Neural-network predictions for materials that may not exist (not calculations):

Calculations on CaV₂N₄ [P2₁, monoclinic] with ML-hybrid DFT (HSE06) yield an electronic permittivity of 6.83.

With ML-HSE06, on the structure from r²SCAN+U, we obtain for Sr₁₇W₃O₃₄ [P1, triclinic] an electronic permittivity of 3.25.

With ML-r²SCAN and PBEsol+U, we obtain for SrCaHgAs₂ [P2/c, monoclinic] an electronic permittivity of 12.3.

With ML-HSE06, on the structure from r²SCAN+U, we obtain for Ca2AlFe2Bi3O15 [R3] an electronic permittivity of 5.12.

Calculations on Ga8TeSe7 [R3m] with ML-hybrid DFT (HSE06) yield an electronic permittivity of 7.08.

Calculations on CuTiO₃ [Imma, orthorhombic] with ML-DFT (r2SCAN) yield an electronic permittivity of 6.72.

Calculations on Rb2GaFe2Te5 [Pna21] with ML-hybrid DFT (HSE06) yield an electronic permittivity of 6.65.

With ML-DFT (r2SCAN), we obtain for Be₂VO₄Cl [Pbcm, orthorhombic] an electronic permittivity of 3.40.

With ML-hybrid DFT (HSE06), we obtain for CsGdTeSe₄ [P2₁2₁2₁, orthorhombic] an electronic permittivity of 6.60.

Calculations on Y₂MnGeO₇ [Imma, orthorhombic] with ML-hybrid DFT (HSE06) yield an electronic permittivity of 4.87.

With ML-DFT (r2SCAN), we obtain for Zn₄Ac₆O₁₂S [I4̄3m, cubic] an electronic permittivity by r2SCAN of 4.35.

Calculations on FeGe₄As₂P₂ [Pnma, orthorhombic] with ML-DFT (r2SCAN) yield an electronic permittivity by r2SCAN of 18.6.

Calculations on La₂Sc₂Si₄S₇O₇ [Fd3̄m, cubic] with ML-DFT (r2SCAN) yield an electronic permittivity by r2SCAN of 4.96.

Calculations on Ca₃SiO₄Cl₂ [P2₁/c, monoclinic] with ML-hybrid DFT (HSE06) yield an electronic permittivity of 2.85.

With ML-r²SCAN+U and HSE06, we obtain for FeGaF6 [R-3] an electronic permittivity of 2.34.

Calculations on Cd₃BeSe₄ [I4̄2m, tetragonal] with ML-HSEsol yield an electronic permittivity of 6.05.

With ML-hybrid DFT (HSE06), we obtain for Ba7RaPo4O4 [P-31m] an electronic permittivity of 5.17.

With ML-DFT (r2SCAN), we obtain for KSc(SO₄)₂ [P3̄m1, trigonal] an electronic permittivity of 2.48.

With ML-DFT (r2SCAN), we obtain for Li2WO4 [I-42d] an electronic permittivity by r2SCAN of 2.79.

Calculations on LaIn3O6 [P21/m] with ML-DFT (r2SCAN) yield an electronic permittivity of 4.53.

Calculations on RbYBe₂F₈ [C2/m, monoclinic] with ML-DFT (r2SCAN) yield an electronic permittivity of 1.92.

Calculations on TlCuMgZnS₄ [I4̄, tetragonal] with ML-DFT (r2SCAN) yield an electronic permittivity by r2SCAN of 7.55.

Calculations on WMoS₈ [P6₃mc, hexagonal] with ML-hybrid DFT (HSE06) yield an electronic permittivity of 6.62.

Calculations on KMnAs [P4/nmm, tetragonal] with ML-r²SCAN and HSE06 yield an electronic permittivity of 6.64.